Estimates for ideal, clean interfaces

With ML-r2SCAN+rVV10, we obtain for V3B4 (112) deposited on TaNi3 (010) a work per unit area to separate the interface into two free surfaces of 4.69 J m⁻².
With ML-r2SCAN+rVV10, we obtain for Sn (110) deposited on LaAsTe (101) (remark: this method failed a lab check: work of separation) a work per unit area to separate the interface into two free surfaces of 0.87 J m⁻².
With ML-r2SCAN+rVV10, we obtain for Ca2PI (0001) deposited on RbI (110) a work per unit area to separate the interface into two free surfaces of 0.26 J m⁻².
With ML-r2SCAN+rVV10, we obtain for Immm Ti3B4(001) on P31c Si3N4(10-10) (remark: this method failed a lab check: work of separation) a work per unit area to separate the interface into two free surfaces of 3.29 J m⁻².
Calculations on YbHg (100) deposited on 4H SiC (11-20) with ML-r2SCAN+rVV10 (remark: this method failed a lab check: work of separation) yield a work per unit area to separate the interface into two free surfaces of 2.8 J m⁻².
Calculations on NbSi2 (0001) deposited on Li (111) with ML-r2SCAN+rVV10 yield a work per unit area to separate the interface into two free surfaces of 2.17 J m⁻².
With ML-r2SCAN+rVV10, we obtain for RbHoSe2 (0001) deposited on Ba2PbO4 (112) a work per unit area to separate the interface into two free surfaces of 0.62 J m⁻².
Calculations on Cmc21 Ge2ON2(110) on Pnnm PtO2(010) with ML-r2SCAN+rVV10 yield a work per unit area to separate the interface into two free surfaces of 1.71 J m⁻².
Calculations on P63/mmc Ti3SiC2(0001) on P63mc CdS(10-10) with ML-r2SCAN+rVV10 (remark: this method failed a lab check: work of separation) yield a work per unit area to separate the interface into two free surfaces of 2.56 J m⁻².
With ML-r2SCAN+rVV10, we obtain for PdCoO2 (0001) deposited on HfSe2 (0001) (remark: this method failed a lab check: work of separation) a work per unit area to separate the interface into two free surfaces of 2.03 J m⁻².
Calculations on Zr5Ge3 (10-10) deposited on CuBSe2 (101) with ML-r2SCAN+rVV10 (remark: this method failed a lab check: work of separation) yield a work per unit area to separate the interface into two free surfaces of 2.45 J m⁻².
With ML-r2SCAN+rVV10, we obtain for PdCu3 (111) deposited on Hf3Te2 (001) a work per unit area to separate the interface into two free surfaces of 1.04 J m⁻².
With ML-r2SCAN+rVV10, we obtain for MnF2 (101) deposited on hexagonal Si3N4 (10-10) a work per unit area to separate the interface into two free surfaces of 1.67 J m⁻².
Calculations on Cr2AlC (0001) deposited on K2SO4 (001) with ML-r2SCAN+rVV10 (remark: this method failed a lab check: work of separation) yield a work per unit area to separate the interface into two free surfaces of 0.38 J m⁻².
With ML-r2SCAN+rVV10, we obtain for InGaP2 (100) [zincblende (110)] deposited on Ba2MgWO6 (100) a work per unit area to separate the interface into two free surfaces of 0.77 J m⁻².
Calculations on P63/mmc Zr(10-10) on R-3m KTbS2(0001) with ML-r2SCAN+rVV10 (remark: this method failed a lab check: work of separation) yield a work per unit area to separate the interface into two free surfaces of 0.36 J m⁻².